{"compound": "Mg2PtIrO8 (magnesium platinum iridium oxide)", "space_group": "#65", "method": "ML-DFT-r2SCAN", "highest plasma frequency [eV]": 1.41}
{"compound": "Ba3Cu2Sn7", "space_group": "I4/mmm", "method": "ML-DFT-r2SCAN", "highest plasma frequency [eV]": 4.56}
{"compound": "La-Pt-Al compound LaPt2Al2", "space_group": "#59", "method": "ML-DFT-r2SCAN", "highest plasma frequency [eV]": 5.25}
{"compound": "Sc-Zr-Mg compound ScZrMg4", "space_group": "#123", "method": "ML-DFT-r2SCAN", "highest plasma frequency [eV]": 3.74}
{"compound": "Y-Pt-In compound Y2PtIn3", "space_group": "#69", "method": "ML-DFT-r2SCAN", "highest plasma frequency [eV]": 4.68}
{"compound": "BaMgZnP (barium magnesium zinc phosphide)", "space_group": "#129", "method": "ML-r2SCAN+rVV10", "highest plasma frequency [eV]": 4.35}
{"compound": "Zr8Mn2Zn", "space_group": "C2/m", "method": "ML-DFT-r2SCAN", "highest plasma frequency [eV]": 2.28}
{"compound": "U-Co-Al compound U2Co3Al", "space_group": "#166", "method": "ML-DFT-r2SCAN", "highest plasma frequency [eV]": 3.32}